Estimates only: a machine-learned model predicted what each named method would give, and no value below is a calculation or measurement. Some random noise has been added.

Using surrogate DFT-HSE06, we find that the E_bind for neutral defects (energy cost of separating the pair) for the Ni(i)–Mo(Si) center in diamond cubic Si (Fd-3m) is 1.1 eV.
At the surrogate DFT-r2SCAN level, the dopant segregation energy (positive if the dopant prefers the semiconductor interior to every interface site) for an interstitial Ti atom at an interface site in the a-Al0.6Nd0.4O1.5/Si (100) stack (remark: an idealized interface; a learned potential made the glass) is -1.5 eV.
The entry for Sb on N's site next to interstitial Ag in h-BN (P63/mmc) records the surrogate DFT-HSE06 binding energy (energy cost of separating the pair) for neutral defects as about 0.9 eV.
Based on surrogate r2SCAN+rVV10, the relaxed adhesion energy (work per area to split the interface, minimized over which surface keeps the impurity) for YF3 (010) covered first with an amount of C equivalent to 3/4 ML and then with Nb (110) (remark: this method failed a lab check: a work of adhesion's change between two substrates) is estimated at 0.6 J m⁻².
System: TiN (001) bonded to Zr-terminated SrZrO3 (010) with 1/2 ML of N in between (remark: this method failed a lab check: a work of adhesion's change between two substrates); functional: surrogate r2SCAN+rVV10; interfacial work of separation: 0.6 J m⁻².
For Na on Ge's site next to interstitial Al in diamond-cubic Ge (Fd-3m), we find the surrogate DFT-HSE06 binding energy (energy released on pairing) for neutral pair from neutral constituents to be 4.4 eV.
In this work, the relaxed interfacial work of separation for the Ta (110)-on-CaF2 (111) interface carrying 3.1e14 P atoms per square centimetre (remark: this method failed a lab check: a work of adhesion's change between two substrates) at the surrogate r2SCAN+rVV10 level is 0.4 J m⁻².
The table lists the surrogate DFT-r2SCAN interface segregation energy for an extra C atom between lattice sites at the interface of Si (100) with an overlayer of Ti2Ga3 (relaxed from COD 1522704) (remark: an idealized interface) as about -3.1 eV.
Within surrogate DFT-HSE06, the capture energy (drop in energy on adding one neutral interstitial to the neutral cluster) for the Mn_i defect added to a monovacancy with two Be substituted in its first shell in Si-I comes to about 2.3 eV.
In surrogate DFT-r2SCAN, the work of separation associated with the Cr (110)-on-baddeleyite-type HfO2 (-111) interface carrying 1.1e15 atoms/cm² of P (remark: not checked against measurements) is about 0.8 J m⁻².
With the surrogate DFT-r2SCAN functional, the dopant segregation energy (positive if the dopant prefers the semiconductor interior to every interface site) for HfGe on Si (111) with a substitutional N atom at the interface (remark: an idealized interface) works out to about -3.44 eV.
Property: interfacial segregation energy (energy at the preferred interface site, taking the semiconductor interior as zero); system: one B atom in place of a host Ge atom at the Ge (100) face beneath a layer of IrO2 (remark: an idealized interface); surrogate DFT-r2SCAN value: -1.32 eV.
In this work, the complex binding energy for neutral pair from neutral constituents (isolated defects minus complex) for a pair made of Mo in an interstitial position and a substitutional C dopant (Moᵢ–C_{Si}) in Si at the surrogate DFT-HSE06 level is -0.2 eV.
The surrogate DFT-r2SCAN value of the bulk-to-interface transfer energy (dopant energy at the best interface site minus that in the semiconductor) for B substituting for Si at the interface of SiGe (110) with an overlayer of Nb3Au2 (remark: an idealized interface) is -1.09 eV.
Applied to a Li interstitial next to a Se atom occupying a P lattice site (Li_i–Se_P) in zinc blende indium monophosphide, surrogate DFT-HSE06 gives the association energy (> 0 is attractive) for neutral pair from neutral constituents as about 0.2 eV.
For a single Mg atom replacing Si at the Si (100) face beneath a layer of Lu5Si3 (remark: an idealized interface), the minimum segregation energy (interface minus semiconductor interior, at the most favourable site) expected from surrogate DFT-r2SCAN is -2.6 eV.
